# Neural-network predictions for known or invented materials

compound, theory, remark, separation work [J/m²]
bilayer CdC3H3O3, ML-r2SCAN+rVV10, this method failed a lab check, 0.398
Al2Ge2O5(OH)4 (2L), ML-r2SCAN+rVV10, this method failed a lab check, 0.402
TiNbSe4 (2L), ML-r2SCAN+rVV10, this method failed a lab check, 0.356
TaTe2 (2L), ML-r2SCAN+rVV10, this method failed a lab check, 0.413
bilayer TiVS4, ML-r2SCAN+rVV10, this method failed a lab check, 0.344
Ta3SeI7 (2L), ML-r2SCAN+rVV10, this method failed a lab check, 0.264
CoC2N2S2 (2L), ML-r2SCAN+rVV10, this method failed a lab check, 0.219
CaHI (2L), ML-r2SCAN+rVV10, this method failed a lab check, 0.229
V2SbTe2 (2L), ML-r2SCAN+rVV10, this method failed a lab check, 0.365
bilayer HgBr2, ML-r2SCAN+rVV10, this method failed a lab check, 0.234
ThNBr (2L), ML-r2SCAN+rVV10, this method failed a lab check, 0.368
CdBr (2L), ML-r2SCAN+rVV10, this method failed a lab check, 0.209
BaSbTe2F (2L), ML-r2SCAN+rVV10, this method failed a lab check, 0.322
bilayer TaOBr2, ML-r2SCAN+rVV10, this method failed a lab check, 0.234
bilayer SrI2, ML-r2SCAN+rVV10, this method failed a lab check, 0.180
NbNi2TeS (2L), ML-r2SCAN+rVV10, this method failed a lab check, 0.383